Estimates from a network trained on simulations for known or invented materials (not first-principles results).

compound  theory  remark  W_sep [J m-2]
Au(001) on an Al-terminated Ta2AlC(0001) substrate  ML-r²SCAN+rVV10  this method failed a lab check  3.49